Crystal & Space group & System & Theory & Remark & Result \\
\hline
triclinic C24H24CoN6O4 & P-1, triclinic & - & ML-r2SCAN+rVV10 & - & shear modulus 6.9 GPa \\
tetragonal magnesium silicon arsenide & I-42d, tetragonal & S_As center & ML-hybrid DFT (HSE06) & further charges may be stable & ε(0/+1) − E_v 1.38 eV \\
non-crystalline Ba24Se62Te14 & - & - & ML-r2SCAN+rVV10 & a learned potential made the glass & ρ 5.04 g/cm^3 \\
Pb3Tc in contact with amorphous Al2O3, with 4.5 interfacial O atoms per nm² & - & - & ML-DFT (r2SCAN) & a learned potential made the glass & rigid work of separation 1.69 J/m² \\
TaRh3/Si(001) stack, with interfacial Ga & - & - & ML-DFT (r2SCAN) & - & interface energy -0.36 J/m² \\
Fe(110) deposited on Na2O(111) & - & - & ML-r2SCAN+rVV10 with HSE06 band edges & - & Φ_Bn 2.42 eV \\
non-crystalline Si0.59Ca0.2P0.11La0.1O1.805 & - & - & ML-r2SCAN+rVV10 & a learned potential made the glass & Young modulus 65 GPa \\
a-B10Co68Nb13Zr9 & - & - & ML-DFT (r2SCAN) & a learned potential made the glass; the modulus is about 15% above a fully relaxed glass's & Young modulus 151 GPa \\
tetragonal Li3 Se6 Sm1 Sn1 Sr1 & I-42m, tetragonal & - & ML-DFT (r2SCAN) & - & effective mass (holes) 0.85 m_0 \\
non-crystalline Si0.66Sc0.27Ti0.07OxNy (N/(N+O) = 0.19) & - & - & ML-DFT (r2SCAN) & a learned potential made the glass & formation energy per atom (ΔE_f) -2.73 eV atom⁻¹ \\
Zr5ZnSn3 & Cmcm & - & ML-DFT (r2SCAN) & - & ħω_p 2.63 eV \\
cubic Mg3 Se4 Zn1 & P-43m, cubic & Li_Zn center, defect formation energy minimized over growth conditions & ML-r2SCAN+rVV10 with HSE06 band edges & further charges may be stable & formation energy (E_F = E_g/2) 0.22 eV \\
non-crystalline Ta0.61Bi0.3Ti0.09O2.155 & - & - & ML-DFT (r2SCAN) & a learned potential made the glass & static dielectric constant 23.5 \\
largely disordered RhTi in contact with amorphous Al2O3 & - & - & ML-DFT (r2SCAN) & a learned potential made the glass & rigid work of separation 3.72 J/m² \\
TiN(001) on HfSi2(111) (C49 structure) & - & - & ML-r2SCAN+rVV10 & this method failed a lab check & work of separation (WoS) 1.44 J/m² \\
orthorhombic C4 La1 Ta1 W2 & Pmmn, orthorhombic & - & ML-DFT (r2SCAN) & - & shear modulus 161 GPa \\
Si2N2O(110)/Sc2O3(110) & - & - & ML-r2SCAN+rVV10 with HSE06 band edges & - & barrier height for holes going from Si2N2O to Sc2O3 0.98 eV \\
1L BiOCl supported on Cr(110) & - & - & ML-r2SCAN+rVV10 with HSE06 band edges & this method failed a lab check & Φ_Bn -0.29 eV \\
orthorhombic In1 Pd4 Tb1 & Cmmm, orthorhombic & - & ML-DFT (r2SCAN) & - & ħω_p 4.66 eV \\
ZrOs/α-Ga2O3(0001) stack & - & - & ML-r2SCAN with HSE06 band edges & this method failed a lab check & Φ_Bn 0.18 eV \\
a-B8Co31Fe61 & - & - & ML-DFT (r2SCAN) & a learned potential made the glass; the modulus is about 15% above a fully relaxed glass's & Young modulus 158 GPa \\
BeY on amorphous Al2O3 with 7 O/nm² between them & - & - & ML-DFT (r2SCAN) & a learned potential made the glass & rigid work of separation 2.67 J/m² \\
molybdenum & - & dilute Cu impurity & ML-DFT (r2SCAN) & - & solution enthalpy referenced to the pure solute element 1.12 eV \\
orthorhombic Cs3 Cu1 Sn4 & Pmmn, orthorhombic & - & ML-DFT (r2SCAN) & - & effective mass (holes) 0.69 m_0 \\